Machine-learning estimates, not calculations

[ML-predicted r2SCAN+rVV10] NiAs-type RhTe(10-11)/WC-type MoP(10-11): work of separation (WoS) = 2.62 J/m2
[ML-predicted r2SCAN+rVV10] Cmc21 BaZnF4(010) on P63mc CdBr2(0001): work of separation (WoS) = 0.21 J/m2
[ML-predicted r2SCAN+rVV10] orthorhombic HfTe₅(021)/tetragonal Nb₄O₅(100): work of separation (WoS) = 1.83 J/m2
[ML-predicted r2SCAN+rVV10] cubic Fe₄N(111)/cubic MgSe(100) (remark: this method failed a lab check: work of separation): work of separation (WoS) = 1.51 J/m2